Estimates from a network trained on simulations for possibly hypothetical materials (not first-principles results).

ZnCa2Sb2 in Pm / ML-PBEsol+SOC / electrical resistivity at 300 K: 77 uOhm cm